Machine-learning estimates, not calculations

1. Fm-3m scandium nitride (100) on a P4_2/mnm tin dioxide (100) substrate: ML-estimated r2SCAN+rVV10 work of separation 1.56 J/m²
2. Pm-3m YbIn (111) on a P-3m1 calcium iodide (0001) substrate: ML-estimated r2SCAN+rVV10 (remark: this method failed a lab check: work of separation) work of separation 0.33 J/m²
3. Fm-3m GeTe(100) on I-42d MgSiAs2(101): ML-estimated r2SCAN+rVV10 work of separation 0.8 J/m²
4. P6_3/mmc titanium (10-10) on a Pm-3m SrMg (110) substrate: ML-estimated r2SCAN+rVV10 work of separation 2 J/m²
5. Pbcn FeAl3Si2(100) on I41md TaP(101): ML-estimated r2SCAN+rVV10 work of separation 2.7 J/m²
6. Fm-3m NaCl(100) on Fm-3m KF(100): ML-estimated r2SCAN+rVV10 work of separation 0.39 J/m²
7. C2/m manganese phosphorus trisulfide (001) on a Fm-3m calcium fluoride (111) substrate: ML-estimated r2SCAN+rVV10 work of separation 0.25 J/m²
8. Pmn2_1 tungsten ditelluride (001) on a Fd-3m ScNi2 (110) substrate: ML-estimated r2SCAN+rVV10 work of separation 1.68 J/m²
9. C2/c strontium dialuminate (100) on a P4_2/mnm magnesium fluoride (101) substrate: ML-estimated r2SCAN+rVV10 work of separation 0.92 J/m²
10. P63/mmc C(0001) on Fd-3m LuIr2(111): ML-estimated r2SCAN+rVV10 work of separation 1 J/m²
11. I4/mcm barium ditelluride (100) on a R-3m GST124 (0001) substrate: ML-estimated r2SCAN+rVV10 work of separation 0.4 J/m²
12. P6_3/mmc zirconium (10-10) on an I4/mcm Ta2Ni (101) substrate: ML-estimated r2SCAN+rVV10 work of separation 4.6 J/m²
13. P6/mmm NdGa2(0001) on P63/mmc V2AlC(0001): ML-estimated r2SCAN+rVV10 work of separation 3.63 J/m²
14. I-4 Zr3Te (100) on a P4_2/ncm gold(I) bromide (001) substrate: ML-estimated r2SCAN+rVV10 (remark: this method failed a lab check: work of separation) work of separation 2.22 J/m²
15. I4/mcm Hf2Si(101) on Pm-3m HoRh(111): ML-estimated r2SCAN+rVV10 work of separation 3.87 J/m²
16. P4/mcc tantalum tetratelluride (110) on a F-43m zinc sulfide (110) substrate: ML-estimated r2SCAN+rVV10 (remark: this method failed a lab check: work of separation) work of separation 0.24 J/m²
17. barium (110) in contact with Ta-ended tantalum nitride (0001) (ε-TaN type): ML-estimated r2SCAN+rVV10 (remark: this method has passed no lab check, and failed one on pairs that react) work of separation 2.62 J/m²
18. P-42_1c tetrapalladium sulfide (100) on an I4/m CsAgO (110) substrate: ML-estimated r2SCAN+rVV10 (remark: this method failed a lab check: work of separation) work of separation 1.06 J/m²
19. P4/nmm PaAs2(001) on Pnma CaSnO3(010): ML-estimated r2SCAN+rVV10 (remark: this method failed a lab check: work of separation) work of separation 2.2 J/m²
20. P6_3/mmc zirconium (10-10) on a Fm-3m holmium monotelluride (100) substrate: ML-estimated r2SCAN+rVV10 work of separation 1.95 J/m²
21. P-3m1 tantalum hemicarbide (0001) on an I-4 boron phosphate (100) substrate: ML-estimated r2SCAN+rVV10 (remark: this method failed a lab check: work of separation) work of separation 1.03 J/m²
22. P4/mmm titanium aluminide (110) on an I-42m Cu2CdSnTe4 (103) substrate: ML-estimated r2SCAN+rVV10 (remark: this method failed a lab check: work of separation) work of separation 1.81 J/m²
23. P6/mmm aluminum diboride (0001) on an I4_1/amd dimolybdenum nitride (001) substrate: ML-estimated r2SCAN+rVV10 work of separation 3.36 J/m²
24. P6_3/mmc tantalum disulfide (0001) on a Fm-3m sodium chloride (110) substrate: ML-estimated r2SCAN+rVV10 (remark: this method failed a lab check: work of separation) work of separation 0.28 J/m²